Within ML-DFT (r2SCAN), BGeO₃Cl [C2/m] is found to have a κL (avg., isotopically pure, 300 K, r2SCAN-BTE) of 4.3 W/m·K.
Within ML-r²SCAN+rVV10, Mn₂GeO₆ [Pmma] is found to have a κL (avg., isotopically pure, 300 K, r2SCAN-BTE) of 42 W/m·K.
Ag₂HgSnS₄ [I-4] (at 300 K) was studied in ML-DFT (r2SCAN), where its lattice contribution to thermal conductivity in the isotopically pure limit equals 0.35 W/m·K.
Within ML-DFT (r2SCAN), MnVO4 [I41/amd] is found to have a κL (avg., isotopically pure, 300 K, r2SCAN-BTE) of 5.0 W/m·K.
GaAlSbP [R3m] (at 300 K) was studied in ML-r²SCAN+rVV10, where its lattice contribution to thermal conductivity in the isotopically pure limit equals 30.8 W/m·K.
KVO3 [P-3m1] (at 300 K) was studied in ML-DFT (r2SCAN), where its lattice contribution to thermal conductivity in the isotopically pure limit equals 1.72 W/m·K.
Within ML-r²SCAN+rVV10, Be4SeS3 [I-42m] (temperature: 300) is found to have a κL (avg., isotopically pure, 300 K, r2SCAN-BTE) of 78 W/m·K.
Within ML-r²SCAN+rVV10, YAlSe₃ [R3m] (temperature: 300) is found to have a κL (avg., isotopically pure, 300 K, r2SCAN-BTE) of 9.2 W/m·K.
Within ML-r²SCAN+rVV10, LiBiI₄ [P2/m] (temperature: 300) is found to have a κL (avg., isotopically pure, 300 K, r2SCAN-BTE) of 0.80 W/m·K.
Sr₂MnHfO₆ [Fm-3m] (at 300 K) was studied in ML-r²SCAN+U, where its lattice contribution to thermal conductivity in the isotopically pure limit equals 7.5 W/m·K.
Y₂SnGeAt₄ [P-1] (at 300 K) was studied in ML-DFT (r2SCAN), where its lattice contribution to thermal conductivity in the isotopically pure limit equals 0.91 W/m·K.
Within ML-DFT (r2SCAN), SrYO(BO3) [Amm2] (at 300 K) is found to have a lattice contribution to thermal conductivity in the isotopically pure limit of 3.13 W/m·K.
Li8CoO6 [P63cm] (at 300 K) was studied in ML-r²SCAN+U, where its lattice contribution to thermal conductivity in the isotopically pure limit equals 6.8 W/m·K.
Within ML-r²SCAN+rVV10, Sr₂Ca₂BiSbO [I4mm] (at 300 K) is found to have a lattice contribution to thermal conductivity in the isotopically pure limit of 3.3 W/m·K.
PdNb₂O₆ [P4₂/mnm] (at 300 K) was studied in ML-DFT (r2SCAN), where its lattice contribution to thermal conductivity in the isotopically pure limit equals 4.5 W/m·K.
Within ML-DFT (r2SCAN), GaSbSiO₆ [P6₃22] (temperature: 300) is found to have a κL (avg., isotopically pure, 300 K, r2SCAN-BTE) of 21.2 W/m·K.
FeAl₃Sb₄ [P-4m2] was studied in ML-DFT (r2SCAN), where its κL (avg., isotopically pure, 300 K, r2SCAN-BTE) equals 25.0 W/m·K.
InGaP₂S₈ [Fdd2] was studied in ML-r²SCAN+rVV10, where its κL (avg., isotopically pure, 300 K, r2SCAN-BTE) equals 0.95 W/m·K.
RbAs3RhS8 [C2] (at 300 K) was studied in ML-r²SCAN+rVV10, where its lattice contribution to thermal conductivity in the isotopically pure limit equals 0.67 W/m·K.
Within ML-r²SCAN+rVV10, CoFeTe₂ [Aem2] (at 300 K) is found to have a lattice contribution to thermal conductivity in the isotopically pure limit of 3.8 W/m·K.
Within ML-DFT (r2SCAN), SrBiTaO₆ [P312] (at 300 K) is found to have a lattice contribution to thermal conductivity in the isotopically pure limit of 3.8 W/m·K.
Within ML-DFT (r2SCAN), SiSn₇GeO₁₈ [P4₂/m] (at 300 K) is found to have a lattice contribution to thermal conductivity in the isotopically pure limit of 16.5 W/m·K.
Zn3InPTe3 [R3m] (temperature: 300) was studied in ML-DFT (r2SCAN), where its κL (avg., isotopically pure, 300 K, r2SCAN-BTE) equals 11.7 W/m·K.
Mg₄Zn₇CdTe₁₂ [P2₁/m] (at 300 K) was studied in ML-DFT (r2SCAN), where its lattice contribution to thermal conductivity in the isotopically pure limit equals 4.1 W/m·K.